## ZnxCd1−xSe (x = 0.3125)/AlAs1−xSbx (x = 0.9375) heterostructure, (001) orientation, at the in-plane lattice constant of GaSb
ML-HSE06 + SOC results
remark: this method failed a lab check
valence band offset (Zn0.3125Cd0.6875Se relative to AlAs0.0625Sb0.9375): -1.0 eV

## Ca8Mg7BeS16 (P-1)
ML-r2SCAN results
r2SCAN high-frequency relative permittivity: 4.9

## diamond(001) covered by LuSi
ML-r2SCAN results
interfacial energy: 3.8 J m-2

## RbCeSnSe4 (P4/nbm)
ML-HSE06, on the structure from r2SCAN+rVV10 results
ε_∞ (HSE06): 5.0